# A fitted model's guesses for possibly hypothetical materials

We ran ML-r2SCAN on K2TeRh3AuO10 (Pmc21) (at 300 K) and found that its lattice thermal conductivity in 100 nm grains is 4.19 W/(m K).

When TiCl₃ (C2/c, monoclinic) (temperature: 300 K) is calculated with ML-r2SCAN+U+rVV10, the lattice thermal conductivity in 100 nm grains is 2.27 W/(m K).